Estimates for ideal, clean interfaces

Within ML-predicted r²SCAN+rVV10, a LaAsTe(001)/Th2N2Te(102) stack is found to have a work of separation of 1.12 J/m².
I4/mmm Pr2O2Te(101) on Pm-3m CsCl(110) was studied in ML-predicted r²SCAN+rVV10, where its work of separation equals 0.42 J/m².
R-3m Sr3V2O8(01-12) on Fm-3m CeO2(110) was studied in ML-predicted r²SCAN+rVV10, where its work of separation equals 1.24 J/m².
La(111)/V-terminated V3Si(001) (A15 type) was studied in ML-predicted r²SCAN+rVV10 (remark: this method has passed no lab check, and failed one on pairs that react), where its work of separation equals 2.85 J/m².
a Pt2Si3(10-10)/SrTl(100) stack was studied in ML-predicted r²SCAN+rVV10, where its work of separation equals 2.14 J/m².
an Er(0001)/V8N(100) stack was studied in ML-predicted r²SCAN+rVV10, where its work of separation equals 3.73 J/m².
Within ML-predicted r²SCAN+rVV10, an Os(0001)/Ni3Ge(110) stack is found to have a work of separation of 4.85 J/m².
a Hf(10-11)/β-Co(111) stack was studied in ML-predicted r²SCAN+rVV10, where its work of separation equals 4.37 J/m².
a Ti2GaN(0001)/GaP(100) stack was studied in ML-predicted r²SCAN+rVV10 (remark: this method failed a lab check: work of separation), where its work of separation equals 3.45 J/m².
Within ML-predicted r²SCAN+rVV10, Pm-3m TmAu(110) on Pm-3m CsBr(110) (remark: this method failed a lab check: work of separation) is found to have a work of separation of 0.6 J/m².
Within ML-predicted r²SCAN+rVV10, Pm-3m TmTl(100) on P63mc MoN(10-10) is found to have a work of separation of 3.66 J/m².
a PtTe2(0001)/NbAu2(10-11) stack was studied in ML-predicted r²SCAN+rVV10, where its work of separation equals 1.43 J/m².